Every entry in this file is a machine-learned estimate of what the listed functional would return, not a calculated or measured result. Some random noise has been added.

For IrSn2 on Si(110) with a substitutional N atom at the interface (remark: an idealized interface), the ML-DFT-r2SCAN segregation energy (minimum dopant energy over interface sites minus its energy within the semiconductor) is -2.4 eV.
Evaluating the work of separation (relaxed separated slabs minus the joined interface, per unit area, with the impurity on its preferred side) for the W(110)/Ti2N(111) boundary decorated with N at a dose of 8.3e14 cm^-2 (remark: not checked against measurements) with ML-DFT-r2SCAN gives about 2.8 J/m^2.
For the TiN(001)/CaF2(110) interface with 1/4 ML of Mn (remark: this method failed a lab check: a work of adhesion's change between two substrates), ML-r2SCAN+rVV10 gives the relaxed work of separation as 0.9 J/m^2.
The pairing energy (neutral defects, positive means attraction) for a Li–vacancy defect pair (Liᵢ–v_P) in gallium phosphide, according to ML-DFT-HSE06, is 1.5 eV.
Entry for a layer of Ru(0001) on a substrate of La2SiO5(-101) with S impurities at 1.2e15 cm⁻² sandwiched between them (remark: this method failed a lab check: a work of adhesion's change between two substrates): ML-r2SCAN+rVV10 separation energy per unit area (after relaxation, impurity kept on the side that minimizes the energy) = 0.7 J/m^2.
In the case of Br on S's site next to interstitial Li in 2H-MoS2 (P63/mmc), the binding energy E<sub>b</sub> for neutral defects (energy released on pairing) from ML-DFT-HSE06 is 0.5 eV.
The short answer is that the ML-DFT-HSE06 binding energy (positive if they attract) (between neutral defects) for a S–B defect pair (S_{C}–B_{i}) in 3C-SiC is 0.4 eV.
Checked the ML-DFT-r2SCAN interfacial dopant segregation energy for a single Te atom replacing Si located at the Si(111)/Li boundary (remark: an idealized interface) and got about -2.8 eV.
With the ML-DFT-r2SCAN functional, the best-site segregation energy (interface minus semiconductor interior) for the Mg (hcp)/SiGe(110) heterointerface hosting the Te-on-Si substitution (remark: an idealized interface) works out to -1.7 eV.
System: the Li-Ta pair (Li<sub>Si</sub>–Ta<sub>i</sub>) in zinc blende SiGe (chemically ordered alloy); functional: ML-DFT-HSE06; E<sub>bind</sub> (neutral pair from neutral constituents, positive if bound): 2.3 eV.
Evaluating the binding energy Eb for neutral defects (> 0 is attractive) for Fe on B's site next to Sr on B's site in BN (F-43m) with ML-DFT-HSE06 gives 0.25 eV.
ML-DFT-HSE06 predicts the total binding energy (neutral cluster relative to all its separate neutral parts, positive if bound) for a dopant-vacancy complex of composition Be3NV in silicon (Si) to be 6.92 eV.
Here the relaxed work of adhesion for Ni(111)/AlF3(11-20) with 1.2e15 S atoms per square centimetre between film and substrate (remark: not checked against measurements) is given by ML-DFT-r2SCAN as 0.2 J/m^2.
Going by ML-DFT-HSE06, the complex binding energy for neutral defects (positive means attraction) for interstitial Ta next to interstitial Zn in zinc-blende GaP (F-43m) should be about 0.8 eV.
We report the ML-DFT-HSE06 pair binding energy (neutral pair from neutral constituents, energy cost of separating the pair) for the Ni-Fe pair (NiGe–FeGe) in α-quartz germanium dioxide (#152) as about 2.03 eV.
We report the ML-DFT-HSE06 Eb for neutral pair from neutral constituents (positive = bound) for an As–B defect pair (As_Al–B_Al) in alpha-aluminium oxide as 2.25 eV.
Method: ML-DFT-HSE06; property: binding energy Eb (neutral defects, > 0 is attractive); structure: a Zr interstitial defect paired with a Ti interstitial defect (Zr_i–Ti_i) in rutile germania; value: -0.2 eV.
For reference, the ML-DFT-r2SCAN interface segregation energy (lowest-energy interface site minus semiconductor bulk site) for one Bi atom in place of a host Si atom located at the Si(001)/NiGe (MnP type) boundary (remark: an idealized interface) is -1.32 eV.
